Estimates for ideal, clean interfaces

Compound	Functional	Interface separation energy [J m⁻²]
rutile IrO2(100)/tetragonal TaMoN(001) interface	ML-r2SCAN+rVV10	3
hexagonal LaZn5(10-10)/cubic TaN(100) interface	ML-r2SCAN+rVV10	1.7